ZrLi4O5 (Cmcm, no. 63); ML-HSE06 hybrid DFT; estimated band gap 4.60 eV
Sc3AsO7 (R3c, no. 161); ML-r2SCAN meta-GGA; static dielectric constant ε_0 17.7
Mg(0001) bonded to TiSi2(010) (C54 structure); ML-r2SCAN+rVV10 (remark: this method failed a lab check); W_sep 1.78 J/m²
PRu2O6 (P4_2/mnm, no. 136), (301) face; ML-r2SCAN meta-GGA; WF 5.91 eV
Cr2MoHf3 (P-3m1, no. 164), (10-10) face; ML-r2SCAN meta-GGA; WF 3.66 eV
Ba4PtCu3 (Amm2), (100) surface; ML-r2SCAN meta-GGA; WF 2.22 eV
AlSb(110) (F-43m)/BaSiO3(001) (P2_12_12_1) junction; ML-r2SCAN+rVV10 with HSE06 band edges; band offset VBM(film) − VBM(substrate) 3.65 eV
CsPTe6 (Pca21), (110) surface, from the bulk band edges; ML-r2SCAN+rVV10; VBM depth below vacuum 4.54 eV
Hf2CuSb (P21/m); ML-r2SCAN meta-GGA; ΔH_f -0.41 eV/atom
amorphous SiO2 on InAs; ML-r2SCAN with hybrid band edges (remark: a learned potential made the glass; this method failed a lab check); conduction band discontinuity (insulator relative to the semiconductor) 5.10 eV
β-Ga2O3/β-Al0.75In0.5Ga0.75O3 heterostructure on β-Al0.75Ga1.25O3(−201); an ML model of a dielectric-dependent hybrid + SOC (remark: this method failed a lab check); band offset VBM(first layer) − VBM(second layer) -0.36 eV
a-(La2O3)0.8(B2O3)0.2; ML-r2SCAN+rVV10 (remark: a learned potential made the glass); elastic modulus 76 GPa
a-(Ta2O5)0.8(Y2O3)0.2; ML-r2SCAN+rVV10 (remark: a learned potential made the glass); mass per unit volume 7.32 g/cm3
Ce(111) bonded to ZrO2-terminated BaZrO3(001) (cubic perovskite type); ML-r2SCAN+rVV10 (remark: this method failed a lab check); W_sep 1.53 J/m²
Si0.9La0.1O1.67N0.19/InP; ML-r2SCAN with hybrid band edges (remark: a learned potential made the glass; this method failed a lab check); conduction band discontinuity (insulator relative to the semiconductor) 4.06 eV
GaAs/ZnS heterostructure on ZnSe(001); ML-HSE06 + SOC (remark: this method failed a lab check); band offset VBM(first layer) − VBM(second layer) 1.38 eV